# Predictions of a model fitted to DFT

## Fm-3m LiBr(110) on P63/mmc BN(0001)
ML-r²SCAN+rVV10 results
shortest interfacial contact distance: 3.34 Å

## Fe3RuAl2 in Pmc21
ML-DFT (r2SCAN) results
N(E_F): 0.485 per eV per atom

## Ba9Sr6Zn4Pd21Rh14Au6 in Pm, monoclinic
ML-DFT (r2SCAN) results
θ_Debye: 222 K

## Li12Mo3WN12 in Cm, at 300 K
ML-DFT (r2SCAN) results
median v_g of heat-carrying phonons: 3.55 km/s

## P213 RhSi(100) on P63mc BeO(10-10)
ML-r²SCAN+rVV10 results
interfacial dipole energy: 0.78 eV

## Sr2MnTaO6 in I4/mmm, tetragonal
ML-r²SCAN+U results
bulk modulus (K): 160 GPa

## B7H9NOS in P21/c
ML-r²SCAN+rVV10 shifted to the HSE06 gap results
ideal solar cell efficiency for a 0.5 μm thick absorber with direct absorption only: 0.0 %

## CaAs2O4 in C2
ML-r²SCAN+rVV10 and r²SCAN results
frequency ω of the strongest infrared-active mode: 607 cm^-1

## In7Se10 in R32, rhombohedral
ML-r²SCAN+rVV10 shifted to the HSE06 gap results
n_o(589 nm): 2.83

## Ba2As2O7 in Imma, at 300 K
ML-DFT (r2SCAN) results
ρc_v: 2.30 MJ/(m³ K)

## La6ZnSi2 in P-62m
ML-DFT (r2SCAN) results
magnetization M: 0.175 μB per atom

## LaPdAl in I41md, tetragonal
ML-DFT (r2SCAN) results
largest gap in the phonon spectrum: 52 cm^-1

## CaMgTe2 in R-3m, rhombohedral
ML-r²SCAN+rVV10 results
F_vib(200 K): -6.7 meV per atom

## CaAu2F8 in I422, tetragonal
ML-DFT (r2SCAN) results
longitudinal e_max: 0.00 C/m2

## BaMgPd2In2 in P-3m1, trigonal
ML-DFT (r2SCAN) results
free-carrier plasma energy without interband screening: 4.85 eV

## LuMnCoSi2 in I-4m2, tetragonal
ML-DFT (r2SCAN) results
smallest principal Drude plasma energy ħω_p: 3.17 eV